Estimates, from a fitted model

# ML-estimated highest optical phonon frequency [cm⁻¹]; ML-estimated mean atomic volume [Å^3]; ML-estimated Debye temperature [K]
Rb$_2$Fe$_2$PtBr$_8$: 254, 30.6, 132
cubic Mg$_{0.78}$Fe$_{0.22}$O [No. 225]: 497, 9.58, 777
KRuC$_2$: 1712, 19.92, 264
Ba2SiTe4: 365, 36.8, 143
MgTiS$_3$: 394, 18.94, 389
BaLaBO$_4$: 1248, 14.54, 345
Cs$_2$K$_3$Al$_3$SnF$_{18}$: 692, 15.60, 290
cubic NaLi$_2$BiF$_6$ [No. 225]: 506, 12.43, 338